# Approximate values from a learned model for materials that may not exist (not calculations)

[ML-HSE06+SOC] Ge/MgSe on Cd0.1875Mg0.8125S(110) (remark: this method failed a lab check): ΔEc (MgSe relative to Ge) = 0.50 eV
[ML-HSE06+SOC] GaSb0.8125As0.1875–In0.3125Ga0.6875As0.875P0.125 heterointerface grown on Al0.8125Ga0.1875Sb(001) (remark: this method failed a lab check): ΔEc (In0.3125Ga0.6875As0.875P0.125 relative to GaAs0.1875Sb0.8125) = -0.49 eV
[ML-HSE06+SOC] In0.3125Al0.1875Ga0.5As0.3125P0.6875/In0.3125Ga0.6875P on Ge(110) (remark: this method failed a lab check): ΔEc (In0.3125Ga0.6875P relative to In0.3125Al0.1875Ga0.5As0.3125P0.6875) = -0.07 eV
[ML-HSE06+SOC] Ga0.8125In0.1875As–Ga0.375In0.625As heterointerface grown on InP(001) (remark: this method failed a lab check): ΔEc (In0.625Ga0.375As relative to In0.1875Ga0.8125As) = -0.16 eV
[ML-HSE06+SOC] In0.5625Al0.1875Ga0.25As–Al0.3125Ga0.6875As0.4375Sb0.5625 heterointerface grown on InP(001) (remark: this method failed a lab check): ΔEc (Al0.3125Ga0.6875As0.4375Sb0.5625 relative to In0.5625Al0.1875Ga0.25As) = 0.65 eV
[ML-HSE06+SOC] GaSb0.875As0.125–Al0.5Ga0.5As0.375Sb0.625 heterointerface grown on AlSb(001) (remark: this method failed a lab check): ΔEc (Al0.5Ga0.5As0.375Sb0.625 relative to GaAs0.125Sb0.875) = 0.31 eV
[ML-HSE06+SOC] Mg0.9375Zn0.0625S–In0.5Ga0.5As0.125P0.875 heterointerface grown on GaAs(001) (remark: this method failed a lab check): ΔEc (In0.5Ga0.5As0.125P0.875 relative to Zn0.0625Mg0.9375S) = -0.48 eV
[ML-HSE06+SOC] GaSb0.5P0.5–tin heterointerface grown on AlAs0.4375P0.5625(001) (remark: this method failed a lab check): ΔEc (Sn relative to GaP0.5Sb0.5) = -0.36 eV
[ML-HSE06+SOC] Al0.8125Ga0.1875As0.5625P0.4375–gallium arsenide heterointerface grown on Al0.5Ga0.5P(001) (remark: this method failed a lab check): ΔEc (GaAs relative to Al0.8125Ga0.1875As0.5625P0.4375) = 0.36 eV
[ML-HSE06+SOC] Cd0.75Zn0.25Se–In0.625Al0.1875Ga0.1875As0.4375Sb0.5625 heterointerface grown on GaSb(001) (remark: this method failed a lab check): ΔEc (In0.625Al0.1875Ga0.1875As0.4375Sb0.5625 relative to Zn0.25Cd0.75Se) = 0.21 eV
[ML-HSE06+SOC] GaP0.0625As0.9375–In0.3125Ga0.6875As0.3125P0.6875 heterointerface grown on InAs0.75P0.25(001) (remark: this method failed a lab check): ΔEc (In0.3125Ga0.6875As0.3125P0.6875 relative to GaAs0.9375P0.0625) = 0.18 eV
[ML-HSE06+SOC] Mg0.875Cd0.125Te–Zn0.375Hg0.625Te heterointerface grown on CdSe0.125Te0.875(001) (remark: this method failed a lab check): ΔEc (Hg0.625Zn0.375Te relative to Cd0.125Mg0.875Te) = -1.43 eV
[ML-HSE06+SOC] Al0.9375In0.0625As–aluminum arsenide heterointerface grown on GaAs(001) (remark: this method failed a lab check): ΔEc (AlAs relative to In0.0625Al0.9375As) = -0.03 eV
[ML-HSE06+SOC] Cd0.3125Mg0.6875S/Ge on In0.25Al0.75As(001) (remark: this method failed a lab check): ΔEc (Ge relative to Cd0.3125Mg0.6875S) = -0.28 eV
[ML-HSE06+SOC] gallium antimonide–Ga0.5625Al0.4375As heterointerface grown on In0.625Ga0.375As0.4375P0.5625(110) (remark: this method failed a lab check): ΔEc (Al0.4375Ga0.5625As relative to GaSb) = -0.04 eV
[ML-HSE06+SOC] In0.4375Al0.5Ga0.0625Sb–Al0.75In0.25Sb heterointerface grown on GaSb(001) (remark: this method failed a lab check): ΔEc (In0.25Al0.75Sb relative to In0.4375Al0.5Ga0.0625Sb) = 0.07 eV